- Sn3Ge9Sb4Te18O6 [P21/m]: ML-r²SCAN shear modulus G 11.9 GPa